Estimated by a model fitted to DFT

Formula & System & Functional & Remark & Transition level ε(0/-) measured from the VBM [eV] \\
\hline
monoclinic hafnium(IV) oxide & (La_Hf + Fe_i) complex & ML-predicted HSE06 & shallow levels aren't counted & 3.86 \\